# Machine-learning estimates for real and hypothetical materials

ML-DFT (r2SCAN) gives ScB12 on β-Ga2O3(-201) an interface energy of -1.25 J/m².
ML-DFT (r2SCAN) gives the Ti₃Sb/GaP (110) contact an interface energy of -0.29 J/m².
ML-DFT (r2SCAN) predicts that the SnP₃/InAs (001) contact has an interface energy of 0.60 J/m².
ML-DFT (r2SCAN) predicts that NbSn2 on SiGe(001) has an interface energy of 0.95 J/m².
ML-DFT (r2SCAN) predicts that Hf5Si3 on diamond(110) has an interface energy of 3.59 J/m².
ML-DFT (r2SCAN) gives YH2 on Cd2SeTe(110) an interface energy of -0.64 J/m².
ML-DFT (r2SCAN) predicts that the Ta₅Sb₄/In₂AsP (110) contact has an interface energy of 0.84 J/m².
ML-DFT (r2SCAN) predicts that the Zr₅Si₃/CdS (0001) contact has an interface energy of -0.82 J/m².
ML-DFT (r2SCAN) gives Sr5Si3 on GaP(001) an interface energy of -0.54 J/m².
ML-DFT (r2SCAN) predicts that the Ca₅Si₃/Ge (001) contact has an interface energy of -0.25 J/m².
ML-DFT (r2SCAN) predicts that the Ir₂Si/SiGe (110) contact has an interface energy of 0.08 J/m².
ML-DFT (r2SCAN) predicts that the PtSn/H-terminated diamond (001) contact has an interface energy of 1.27 J/m².
ML-DFT (r2SCAN) predicts that the Gd₃Si₅/CdZnTe₂ (110) contact has an interface energy of -0.05 J/m².
ML-DFT (r2SCAN) predicts that the NbZn₃/InAlAs₂ (001) contact has an interface energy of 0.86 J/m².
ML-DFT (r2SCAN) gives IrSn on AlN(10-10) an interface energy of 2.27 J/m².
ML-DFT (r2SCAN) predicts that the Hf₂Si/ZnO (0001̄) contact has an interface energy of -4.29 J/m².